Rough figures, taken from calculations and perturbed at random

Q: What does approximate r2SCAN meta-GGA give for N(i) diffusion in bixbyite Y2O3 (triply negative) (remark: In r2SCAN a form with the displaced host atom further from the guest, or the host further rearranged, lies up to 0.3 eV below the lowest compact form)?
A: The barrier to long-range migration in three dimensions is 2.1 eV.

Task: estimate the approximate r2SCAN meta-GGA result for P(i) diffusion in polar orthorhombic HfO2 (singly negative).
Answer: migration barrier along [1 0 0] 0.34 eV

Task: estimate the approximate r2SCAN meta-GGA result for C migration by the interstitial mechanism in Si2N2O in Cmc21 (orthorhombic, charge 0) (remark: At the highest saddle the closed shell isn't the lowest electronic state).
Answer: barrier to long-range migration in three dimensions 3.36 eV

Task: estimate the approximate r2SCAN meta-GGA result for N-vacancy-assisted migration of N-site F in rock-salt TiN.
Answer: barrier to long-range migration in three dimensions 2.38 eV

Task: estimate the approximate r2SCAN meta-GGA result for Zn-vacancy-assisted migration of Zn-site Si in zinc-blende ZnTe (net charge 0).
Answer: barrier to long-range migration in three dimensions 1.87 eV

Task: estimate the approximate r2SCAN meta-GGA result for Ca migration by the interstitial mechanism in BN in P63/mmc (hexagonal, charge +2).
Answer: energy barrier for migration within the (0 0 1) plane 0.02 eV

Task: estimate the approximate r2SCAN meta-GGA result for Au(i) diffusion in diamond-cubic Ge (singly positive).
Answer: barrier to long-range migration in three dimensions 0.71 eV

Q: What does approximate r2SCAN meta-GGA give for O(i) diffusion in orthorhombic NiSi?
A: The migration barrier along [0 1 0] is 0.43 eV.

Task: estimate the approximate HSE06 hybrid DFT result for Na(i) diffusion in tetragonal SrTiO3 (singly positive).
Answer: barrier to long-range migration in three dimensions 0.86 eV

Task: estimate the approximate r2SCAN meta-GGA result for Ta migration by the interstitial mechanism in Ga2O3 in C2/m (β-phase, charge +5) (remark: In r2SCAN a form with the displaced host atom further from the guest, or the host further rearranged, lies up to 0.3 eV below the lowest compact form; The r2SCAN search in 240 sites also met a path whose top is at only about 1.6 eV).
Answer: migration barrier along [0 1 0] 2.05 eV

Task: estimate the approximate r2SCAN meta-GGA result for Ni-vacancy-assisted migration of Ni-site Zr in fluorite-type NiSi2 (remark: In r2SCAN the search met a form with two or more host atoms on other elements' sites, 2.4 eV under the path's top; The r2SCAN search in 96 sites also met a path whose top is at only about 3.2 eV).
Answer: Em (along [0 1 1] and possibly other directions) 3.24 eV

Task: estimate the approximate r2SCAN meta-GGA result for Na migration by the interstitial mechanism in LaAlO3 in R-3c (rhombohedral, charge +1).
Answer: barrier to long-range migration in three dimensions 1.14 eV